{"compound": "Ir2CoCa", "space_group": "P4/mmm", "method": "ML-r2SCAN", "estimated VBM–CBM gap [eV]": 0.00}